Surrogate-model predictions

* fluorite CeO2, Si at a site normally held by Ce and one Si atom in place of a host O atom side by side: ML-predicted HSE06 (remark: shallow levels aren't counted) energy of the +2/0 transition above the valence band top 2.5 eV
* hexagonal GeO2, complex of a P atom occupying an O site and a Be atom at an interstitial site: ML-predicted HSE06 (remark: shallow levels aren't counted) thermodynamic +1/-1 level above the valence band 5.26 eV
* α-Al2O3, zinc replacing an aluminum atom paired with interstitial nickel: estimated HSE06 (remark: shallow levels aren't counted) E(+1/0) − E_VBM 3.32 eV
* cubic Y2O3 (Ia-3), 1NN complex of a single Be atom replacing Y with an interstitial Co atom: ML-estimated HSE06 (remark: shallow levels aren't counted) ε(-1/-2) − E_V 5.18 eV
* sphalerite ZnSe, Cl occupying one Se site and the C-on-Zn substitution on neighbouring sites: ML-predicted HSE06 (remark: shallow levels aren't counted) location of ε(+3/+1) above the valence band edge 0.62 eV
* CaF2 (Fm-3m), substitutional F on the Ca sublattice paired with interstitial Cr: surrogate HSE06 (remark: shallow levels aren't counted) position of the +2/+1 level above the VBM 3.06 eV
* BN (F-43m), Ge_B-O_N complex: estimated HSE06 (remark: shallow levels aren't counted) transition level above valence band (+2/+1) 2.94 eV
* monoclinic ZrO2 (P21/c), F_i-K_i pair: estimated HSE06 (remark: shallow levels aren't counted) +1/0 level relative to the VBM 1.07 eV
* wurtzite ZnO (P63mc), nearest-neighbor pair of phosphorus in place of one oxygen atom and a cadmium atom occupying a zinc site: surrogate HSE06 (remark: shallow levels aren't counted) location of ε(+1/0) above the valence band edge 1.04 eV
* tetragonal rutile SnO2, Mg_Sn-F_i complex: ML-predicted HSE06 (remark: shallow levels aren't counted) transition level above valence band (-2/-3) 2.27 eV
* Ge-I, In on Ge's site next to Zn on Ge's site: ML-HSE06 (remark: shallow levels aren't counted) transition level above valence band (-2/-3) 0.61 eV
* diamond cubic Si (Fd-3m), Ga_Si substitutional defect next to Be substituting for Si: ML-HSE06 (remark: shallow levels aren't counted) -2/-3 level relative to the VBM 0.95 eV
* bixbyite In2O3 (Ia-3), substitutional W on the In sublattice beside W at an In site: surrogate HSE06 (remark: shallow levels aren't counted) transition level for +5/+4 relative to the VBM 1.85 eV
* monoclinic HfO2 (P21/c), F_O-Nb_Hf pair: surrogate HSE06 (remark: shallow levels aren't counted) (+1/0) level measured from the valence band maximum 4.12 eV
* monoclinic Ga2O3, O_Ga-Li_i pair: ML-HSE06 (remark: shallow levels aren't counted) ε(0/-1) − E_V 3.31 eV
* cubic Sc2O3, Cl interstitial beside Ga replacing an O atom: ML-HSE06 (remark: shallow levels aren't counted) transition level above valence band (-2/-3) 5.1 eV